Machine-learning estimates, not calculations

{"formula": "bixbyite Y2O3", "case": "1NN complex of the Fe-on-Y substitution with Ta on the Y sublattice", "xc": "estimated HSE06", "remark": "shallow levels aren't counted", "thermodynamic charge transition level (+2/+1) from the valence band [eV]": 2.48}
{"formula": "4H-SiC", "case": "complex of selenium replacing a carbon atom and a carbon atom at an interstitial site", "xc": "surrogate HSE06", "binding energy (positive if they attract) (Se_C(0) + C_i(-1) → Se_C–C_i(-1)) [eV]": 1.98}
{"formula": "Si2N2O", "sg": "Cmc21", "case": "B in place of one Si atom next to Ta in place of one Si atom", "xc": "surrogate HSE06", "charge-conserving binding energy for B_Si(0) + Ta_Si(+1) → B_Si–Ta_Si(+1) [eV]": 0.5}
{"formula": "SiO2", "sg": "P3221", "case": "Ga migration by the interstitial mechanism, α-quartz, charge +3", "xc": "ML-predicted HSE06", "migration enthalpy [eV]": 0.18}
{"formula": "diamond cubic Si", "sg": "Fd-3m", "case": "Zn on Si's site next to interstitial vanadium (V, which isn't a vacancy)", "xc": "ML-HSE06", "remark": "shallow levels aren't counted", "trap level E_t − E_v (+/0) [eV]": 0.44}
{"formula": "m-HfO2", "case": "As_O-In_Hf pair", "xc": "estimated HSE06", "binding energy (positive if they attract) (As_O(+1) + In_Hf(-1) → As_O–In_Hf(0)) [eV]": 0.74}
{"formula": "Ge", "sg": "Fd-3m", "case": "diffusing Ru interstitials, q = +3, diamond-cubic", "xc": "surrogate HSE06", "activation energy for migration [eV]": 1.06}
{"formula": "bulk hexagonal BN", "case": "nearest-neighbor pair of a Li_i interstitial and an extra, interstitial Fe atom", "xc": "surrogate HSE06", "remark": "shallow levels aren't counted", "thermodynamic +2/+1 level above the valence band [eV]": 2.06}